## body-centered cubic W(100)/tetragonal Sr2TiO4(001) interface
ML-r2SCAN+rVV10 with HSE06 band edges results
remark: this method failed a lab check
electron barrier: -0.1 eV

## P63/mmc Ti2AlC(0001) on P42/mnm TiO2(100)
ML-r2SCAN+rVV10 with HSE06 band edges results
remark: this method failed a lab check
electron barrier: 0.5 eV

## Fm-3m Pd(111) on P-3m1 CaZn2As2(10-11), fit 3
ML-r2SCAN+rVV10 with HSE06 band edges results
remark: this method failed a lab check
electron barrier: 0.9 eV

## hexagonal YSi2(10-10)/rhombohedral Ga2O3(0001) interface, lattice match 2
ML-r2SCAN+rVV10 with HSE06 band edges results
remark: this method failed a lab check
electron barrier: 1.0 eV

## I4/mmm ZrH2(101) on P-3m1 CaMg2Bi2(0001)
ML-r2SCAN+rVV10 with HSE06 band edges results
remark: this method failed a lab check
electron barrier: 0.5 eV

## TaN(10-11) [P-6m2]/wurtzite-derived Zn2PN3(100) interface
ML-r2SCAN+rVV10 with HSE06 band edges results
remark: this method failed a lab check
electron barrier: 1.6 eV

## face-centered cubic Al(110)/AgGaO2(01-12) [R-3m] interface
ML-r2SCAN+rVV10 with HSE06 band edges results
remark: this method failed a lab check
electron barrier: 0.2 eV

## I4/mmm Pt2Si(100) on I-4 ZnIn2Te4(100)
ML-r2SCAN+rVV10 with HSE06 band edges results
remark: this method failed a lab check
electron barrier: 0.9 eV

## I4/mmm Pt2Si(101) on R-3m RbHoS2(10-14)
ML-r2SCAN+rVV10 with HSE06 band edges results
remark: this method failed a lab check; 4f levels left out
electron barrier: 1.3 eV

## body-centered cubic W(100)/wurtzite-kesterite Ag2ZnSiS4(010) interface, lattice match 2
ML-r2SCAN+rVV10 with HSE06 band edges results
remark: this method failed a lab check
electron barrier: 1.2 eV

## Im-3m Mo(110) on Cc Cu2GeS3(010)
ML-r2SCAN+rVV10 with HSE06 band edges results
remark: this method failed a lab check
electron barrier: 0.2 eV

## L12 VRh3(100)/orthorhombic CaSnO3(100) interface
ML-r2SCAN+rVV10 with HSE06 band edges results
remark: this method failed a lab check
electron barrier: 0.3 eV

## δ-TaNi3(010)/high-temperature BaGeO3(001) interface
ML-r2SCAN+rVV10 with HSE06 band edges results
remark: this method failed a lab check
electron barrier: 0.5 eV

## Fm-3m Al(111) on I4/mcm TlSe(110)
ML-r2SCAN+rVV10 with HSE06 band edges results
remark: this method failed a lab check
electron barrier: 0.2 eV

## rhombohedral Ti2O3(0001)/hexagonal MoS2(0001) interface
ML-r2SCAN+rVV10 with HSE06 band edges results
remark: this method failed a lab check
electron barrier: 0.4 eV

## tetragonal Ba2Nb5O9(001)/orthorhombic CaB2O4(101) interface
ML-r2SCAN+rVV10 with HSE06 band edges results
remark: this method failed a lab check
electron barrier: 1.9 eV

## orthorhombic BaPd(010)/rhombohedral RbDyO2(10-14) interface
ML-r2SCAN+rVV10 with HSE06 band edges results
remark: this method failed a lab check; 4f levels left out
electron barrier: 1.1 eV

## hexagonal ZrNi3(10-10)/monoclinic MgGeO3(110) interface
ML-r2SCAN+rVV10 with HSE06 band edges results
remark: this method failed a lab check
electron barrier: 0.4 eV

## P4/mmm NbIr(100) on I41/amd TiO2(112)
ML-r2SCAN+rVV10 with HSE06 band edges results
remark: this method failed a lab check
electron barrier: 0.2 eV

## tetragonal Pd4S(001)/cubic SrCl2(111) interface, lattice match 2
ML-r2SCAN+rVV10 with HSE06 band edges results
remark: this method failed a lab check
electron barrier: 2.9 eV

## Im-3m Fe(111) on P-3m1 Mg3Sb2(0001)
ML-r2SCAN+rVV10 with HSE06 band edges results
remark: this method failed a lab check
electron barrier: -0.1 eV

## Pm-3m RuAl(100) on P-4m2 InGaP2(001) [zincblende (100)]
ML-r2SCAN+rVV10 with HSE06 band edges results
remark: this method failed a lab check
electron barrier: 0.8 eV

## Pnnm CrB4(101) on Pnnm RuAs2(001)
ML-r2SCAN+rVV10 with HSE06 band edges results
remark: this method failed a lab check
electron barrier: 0.4 eV

## Pm-3m FeRh(110) on Fm-3m CaF2(111)
ML-r2SCAN+rVV10 with HSE06 band edges results
remark: this method failed a lab check
electron barrier: 3.5 eV